Surrogate-model predictions

Formula & Symmetry & Case & Functional & Remark & Result \\
\hline
monoclinic hafnium dioxide & - & complex formed by titanium at the hafnium position and tantalum at the hafnium position (Ti$_\text{Hf}$–Ta$_\text{Hf}$) & ML-estimated DFT-HSE06 & - & binding energy E$_{b}$ ((Ta$_\text{Hf}$-Ti$_\text{Hf}$)$^{0}$ from Ta$_\text{Hf}^{1+}$ + Ti$_\text{Hf}^{1-}$, positive = bound) 0.34 eV \\
wurtzite AlN & P63mc & Sc on Al's site next to Zr on Al's site & estimated DFT-HSE06 & shallow levels aren't counted & (1+/0) defect level above the top of the valence band 4.26 eV \\
β-Si3N4 & P63/m & Zn on Si's site next to a vacancy of Si & ML-estimated DFT-HSE06 & shallow levels aren't counted & (0/1−) defect level above the top of the valence band 1.29 eV \\
wurtzite zinc(II) oxide & P6$_{3}$mc & complex formed by the oxygen vacancy and niobium at the zinc position (V$_\text{O}$–Nb$_\text{Zn}$) & ML-DFT-HSE06 & shallow levels aren't counted & (5+/3+) defect level above the top of the valence band 0.45 eV \\
rhombohedral lanthanum aluminum oxide & R-3c & complex formed by a chlorine interstitial and tungsten at the aluminum position (Cl$_\text{i}$–W$_\text{Al}$) & ML-estimated DFT-HSE06 & - & binding energy E$_{b}$ ((W$_\text{Al}$-Cl$_\text{i}$)$^{4+}$ from W$_\text{Al}^{3+}$ + Cl$_\text{i}^{1+}$, positive = bound) -0.22 eV \\
4H-SiC & P63mc & Sn on Si's site next to interstitial Mn & ML-estimated DFT-HSE06 & shallow levels aren't counted & (1+/0) defect level above the top of the valence band 2.11 eV \\
hexagonal lanthanum(III) oxide & - & interstitial silicon (Si$_\text{i}$) diffusion, q = +2 & ML-predicted DFT-r2SCAN & - & migration barrier 1.62 eV \\
cubic aluminum arsenide & - & complex formed by oxygen at the arsenic position and indium at the aluminum position (O$_\text{As}$–In$_\text{Al}$) & surrogate DFT-HSE06 & - & binding energy E$_{b}$ (E$_{F}$ at the CBM, positive = bound) 0.7 eV \\
zinc-blende gallium(III) phosphide & - & complex formed by silicon at the gallium position and iron at the gallium position (Si$_\text{Ga}$–Fe$_\text{Ga}$) & surrogate DFT-HSE06 & - & binding energy E$_{b}$ (E$_{F}$ at the VBM, positive = bound) 0.06 eV \\
ZrSiO4 & I41/amd & Ge on Si's site next to a vacancy of Si & ML-predicted DFT-HSE06 & shallow levels aren't counted & (1−/4−) defect level above the top of the valence band 2.95 eV \\
wurtzite gallium(III) nitride & - & complex formed by a sodium interstitial and a nitrogen-on-gallium antisite (Na$_\text{i}$–N$_\text{Ga}$) & ML-estimated DFT-HSE06 & shallow levels aren't counted & (1−/2−) defect level above the top of the valence band 3.2 eV \\
HZO & Pc & complex formed by magnesium at the hafnium position and lithium at the hafnium position (Mg$_\text{Hf}$–Li$_\text{Hf}$), ordered alloy & ML-DFT-HSE06 & shallow levels aren't counted & (1−/2−) defect level above the top of the valence band 1.59 eV \\